Ba3Ag2Al9 intermetallic [Immm] by ML-r²SCAN => ΔE_f -0.22 eV atom⁻¹
Sr2Fe5Mg5 intermetallic [Amm2] by ML-r²SCAN => ΔE_f 0.19 eV atom⁻¹